Estimates, from a fitted model

Each compound, then its ML-estimated volume per atom [Å³ per atom]
Mn<sub>4</sub>P<sub>5</sub>O<sub>13</sub> | 12.41
V<sub>6</sub>H<sub>14</sub>W<sub>2</sub>S<sub>2</sub>N<sub>4</sub>O<sub>7</sub> | 9.28
tetragonal PdBaO<sub>2</sub> (space group P4/mmm) | 17.04
Ba<sub>2</sub>CaSeO<sub>6</sub> | 13.98
hexagonal PtZn<sub>3</sub>Pr<sub>4</sub>Ba<sub>4</sub>O<sub>15</sub> (space group P6<sub>3</sub>mc) | 15.10
FeS<sub>3</sub>N<sub>3</sub>O<sub>2</sub> | 18.75
hexagonal Zr<sub>2</sub>Al<sub>0.16</sub>Pb<sub>0.84</sub>C (space group P6<sub>3</sub>/mmc) | 17.98
Ag<sub>13</sub>Fe<sub>2</sub>S<sub>2</sub>N<sub>12</sub>O<sub>6</sub>F | 15.16